Learned estimates of DFT results for materials that may not exist (not calculations)

| compound | symmetry | method | formation enthalpy [eV atom⁻¹] |
|---|---|---|---|
| Sb4Pt3Au | P4/mmm | ML-r2SCAN | -0.3 |